Estimates from a network trained on simulations for known or invented materials.

* amorphous Sr₀.₄Ga₀.₃₇Y₀.₂₃O₁.₃: ML-r2SCAN meta-GGA (remark: a learned potential made the glass) formation energy -2.89 eV per atom
* amorphous Se₀.₇₁As₀.₁₄Ga₀.₀₉Ge₀.₀₆: ML-r2SCAN+D3 (remark: a learned potential made the glass) formation energy -0.14 eV per atom
* amorphous Ge82Ta12Mg6 oxynitride with 32% N: ML-r2SCAN meta-GGA (remark: a learned potential made the glass) formation energy -1.69 eV per atom
* amorphous silicon strontium tantalum oxynitride (Si₀.₅₅Sr₀.₂₇Ta₀.₁₈O₁.₀₂₇N₀.₅₂₉): ML-r2SCAN meta-GGA (remark: a learned potential made the glass) formation energy -2.36 eV per atom